Rough figures, taken from calculations and perturbed at random

4H-silicon carbide, N–As complex (N_C–As_Si) by approximate HSE06 => binding energy (positive if they attract) (between neutral defects) 1.3 eV
aluminum nitride (P6_3mc), interstitial Br (Br_i) diffusion, wurtzite, q=+1 by approximate r2SCAN (remark: In r2SCAN another form that isn't compact lies up to 0.2 eV below the one that the barrier counts from) => migration barrier (in all three dimensions) 1.68 eV
hexagonal lanthanum oxide, vacancy–Y complex (V_O–Y_La) by approximate HSE06 => transition level below conduction band (+2/+1) 1.86 eV
α-quartz silica, Ga–Al complex (Ga_Si–Al_Si) by approximate HSE06 (remark: the host may rearrange around Al_Si–Ga_Si(+1)) => binding energy (positive if they attract) (Al_Si(+1) + Ga_Si(0) → Al_Si–Ga_Si(+1)) 0.69 eV
quartz-type germanium dioxide, vacancy–Al complex (V_O–Al_Ge) by approximate HSE06 => transition level above valence band (0/-1) 2.97 eV
m-zirconia, Ca–Al complex (Ca_Zr–Al_Zr) by approximate HSE06 (remark: the host may rearrange around Al_Zr–Ca_Zr(-1); the host may rearrange around Ca_Zr(0)) => binding energy (positive if they attract) (Al_Zr(-1) + Ca_Zr(0) → Al_Zr–Ca_Zr(-1)) 1.56 eV
wurtzite GaN (P63mc), In on Ga's site next to a vacancy of Ga by approximate HSE06 (remark: In_Ga–v_Ga can rearrange into a lower defect) => transition level above valence band (-1/-2) 1.51 eV
monoclinic HfO2 (P21/c), S on O's site next to Sc on Hf's site by approximate HSE06 (remark: S_O–Sc_Hf(+5) may not be converged; a level of S_O–Sc_Hf may be missing) => transition level above valence band (+5/+3) 1.36 eV
IGZO (P2/m), Al–Al complex (Al_Zn–Al_Ga), alloy with ordered site occupancy by approximate HSE06 => binding energy (positive if they attract) (between neutral defects) -0.05 eV
sapphire (alumina), vacancy–C complex (V_O–C_O) by approximate HSE06 (remark: the host may rearrange around C_O–v_O(-2); the host may rearrange around C_O–v_O(-3); a lower state of C_O–v_O(-3) may be missing) => transition level above valence band (-2/-3) 7.85 eV
WSe2 (P63/mmc), Ni migration by the interstitial mechanism, bulk 2H, charge 0 by approximate r2SCAN => migration barrier (within the (0 0 1) plane) 1.52 eV
bixbyite In2O3 (Ia-3), Mg on In's site next to Zr on In's site by approximate HSE06 => transition level above valence band (+1/0) 0.49 eV
zinc-blende indium phosphide (F-43m), As-on-In substitution by approximate HSE06 => transition level above valence band (+2/+1) 0.91 eV
β-gallium oxide (C2/m), Ge–Be complex (Ge_Ga–Be_Ga) by approximate HSE06 => transition level above valence band (+1/0) 1.06 eV
CdTe (F-43m), Li migration by the vacancy mechanism, zinc-blende, on Cd's site, paired with a vacancy of Cd, charge -3 by approximate r2SCAN (remark: The guest and the vacancy have formal charges of one sign, so they may repel, and be kept together only by the definition) => migration barrier (in all three dimensions) 0.7 eV
cubic yttrium oxide (Ia-3), Zr-on-Y substitution by approximate HSE06 => transition level above valence band (+1/0) 5.35 eV
ZB gallium arsenide, Si–Mg complex (Si_As–Mg_Ga) by approximate HSE06 => binding energy (positive if they attract) (Mg_Ga(-1) + Si_As(-1) + 2 h⁺ → Mg_Ga–Si_As(0)) -0.04 eV
rhombohedral lanthanum aluminate, vacancy–Hf complex (V_O–Hf_Al) by approximate HSE06 => transition level below conduction band (+1/0) 0.15 eV
carbon (Fd-3m), Sn–Al complex (Sn_C–Al_C) by approximate HSE06 => transition level above valence band (+1/0) 3.79 eV
ordered Hf0.5Zr0.5O2 (Pc), Sc–Ga complex (Sc_Hf–Ga_Hf), alloy with ordered site occupancy by approximate HSE06 (remark: the host may rearrange around Ga_Hf–Sc_Hf(+1); a lower state of Ga_Hf–Sc_Hf(+1) may be missing; the host may rearrange around Ga_Hf(+1)) => binding energy (positive if they attract) (Ga_Hf(+1) + Sc_Hf(0) → Ga_Hf–Sc_Hf(+1)) 1.07 eV
HfSiO4 (I41/amd), F on O's site next to interstitial H by approximate HSE06 => transition level above valence band (+2/0) 4.27 eV
titanium dioxide (I4_1/amd), interstitial La (La_i) diffusion, anatase, q=+3 by approximate HSE06 => migration barrier (within the (0 0 1) plane) 1.73 eV
Si2N2O (Cmc21), C on N's site next to a vacancy of O by approximate HSE06 => binding energy (positive if they attract) (between neutral defects) 0.01 eV
silicon-I, Zn–Sb complex (Zn_Si–Sb_Si) by approximate HSE06 => binding energy (positive if they attract) (between neutral defects) 2.24 eV